ML-r2SCAN with HSE06's shift gives amorphous La72Te28 oxide (remark: a learned potential made the glass; this method failed a lab check) an estimated Eg (Tauc) of 3.8 eV.
ML-r2SCAN with HSE06 band edges gives a vacant F site in hexagonal BaAl(YO3)F2 (space group P-62c) (remark: further charges may be stable) an acceptor ionization energy (0/−) of 5.8 eV.
ML-r²SCAN predicts that HfN in contact with AlGaN2(0001) has an interface energy per unit area of 0.1 J/m^2.
ML-r2SCAN+rVV10 with HSE06 band edges gives NaI(100)/cubic TiO2(110) a valence band offset ΔEv (positive if lower in TiO2) of 1.5 eV.
ML-HSE gives hexagonal La3AgGeTe7 (space group P6_3) an ε_inf of 10.
ML-r2SCAN+rVV10 predicts that monolayer Sb2Te3 in contact with Pd(110) has an unrelaxed work of separation W_sep of 2.6 J/m^2.
ML-r2SCAN+rVV10 with HSE06 band edges predicts that a vacant S site in cubic Y2InSbS7 (space group Fd-3m) (remark: further charges may be stable) has an acceptor ionization energy (0/−) of 1.1 eV.
ML-r²SCAN predicts that rhombohedral BeSiF6 (space group R-3) has a modulus of rigidity (G) of 35 GPa.
an ML model of a dielectric-dependent hybrid+SOC predicts that the BaTiO3/Ba0.5Sr0.5Hf0.25Ge0.75O3 heterojunction grown on SrTiO3(001) (remark: this method failed a lab check) has a valence band offset ΔEv (positive if lower in Ba0.5Sr0.5Hf0.25Ge0.75O3) of 0.4 eV.
ML-r2SCAN with HSE06's shift predicts that a-Ge–Te–Se (39 at.% Ge, 34 at.% Te and 27 at.% Se) (remark: a learned potential made the glass; this method failed a lab check) has an estimated Eg (Tauc) of 0.7 eV.
ML-HSE06+SOC predicts that Hg0.1875Cd0.125Mg0.6875S/Ge0.875Sn0.125 on Ge(110) (remark: this method failed a lab check) has a valence band offset ΔEv (positive if lower in Ge0.875Sn0.125) of -2.4 eV.
ML-r2SCAN+rVV10 predicts that trigonal Rb4Ga33 (space group P-3) has an estimated band gap Eg of 0.0 eV.